Estimates from a network trained on simulations for known or invented materials (not calculations)

ML-r2SCAN+rVV10 with HSE06 band edges predicts that the Pd (111)/monolayer h-BN junction (remark: this method failed a lab check) has a ΦBn of 3.26 eV.
ML-r2SCAN+rVV10 with HSE06 band edges predicts that the Tl (10-10)/monolayer WSSe (Se side down) junction (remark: this method failed a lab check) has a ΦBn of 0.59 eV.
ML-r2SCAN+rVV10 with HSE06 band edges gives the Au (111)/monolayer SnSe junction (remark: this method failed a lab check) a ΦBn of 1.02 eV.
ML-r2SCAN+rVV10 with HSE06 band edges gives the Bi (0001)/monolayer HfS2 junction (remark: this method failed a lab check) a ΦBn of 0.23 eV.
ML-r2SCAN+rVV10 with HSE06 band edges gives the Rh (100)/monolayer MoSSe (Se side down) junction (remark: this method failed a lab check) a ΦBn of 1.04 eV.
ML-r2SCAN+rVV10 with HSE06 band edges gives the Cu (100)/monolayer Bi2Se3 junction (remark: this method failed a lab check) a ΦBn of -0.80 eV.
ML-r2SCAN+rVV10 with HSE06 band edges predicts that the RuAl (110)/monolayer PdSe2 junction (remark: this method failed a lab check) has a ΦBn of 1.00 eV.
ML-r2SCAN+rVV10 with HSE06 band edges predicts that monolayer WS2 on Td-MoTe2 (remark: this method failed a lab check) has a ΦBn of 0.95 eV.
ML-r2SCAN+rVV10 with HSE06 band edges predicts that the PtTe/monolayer HfSe2 junction (remark: this method failed a lab check) has a ΦBn of 0.26 eV.
ML-r2SCAN+rVV10 with HSE06 band edges predicts that the RuAl (110)/monolayer WSSe (Se side down) junction (remark: this method failed a lab check) has a ΦBn of 1.00 eV.
ML-r2SCAN+rVV10 with HSE06 band edges gives the Ga (010)/monolayer InSe junction (remark: this method failed a lab check) a ΦBn of 0.28 eV.
ML-r2SCAN+rVV10 with HSE06 band edges predicts that the Cu (100)/monolayer PdS2 junction (remark: this method failed a lab check) has a ΦBn of 0.58 eV.
ML-r2SCAN+rVV10 with HSE06 band edges gives the NiSi2 (110)/monolayer PtTe2 junction (remark: this method failed a lab check) a ΦBn of 0.80 eV.
ML-r2SCAN+rVV10 with HSE06 band edges predicts that monolayer h-BN on Ru(0001) (remark: this method failed a lab check) has a ΦBn of 2.88 eV.
ML-r2SCAN+rVV10 with HSE06 band edges gives monolayer PbI2 on TiC(100) (remark: this method failed a lab check) a ΦBn of 0.29 eV.
ML-r2SCAN+rVV10 with HSE06 band edges gives the Pd (110)/monolayer antimonene junction (remark: this method failed a lab check) a ΦBn of 1.03 eV.